These calculated values have been blurred a little, so none is exact

approximate HSE06 predicts that a single Ga atom replacing Zr and interstitial F side by side in baddeleyite (ZrO2) (remark: Ga_Zr–F_i(+1) can rearrange into a lower defect; a lower state of Ga_Zr–F_i(+1) may be missing) has a charge transition level (+1/0) below the conduction band minimum of 4.25 eV.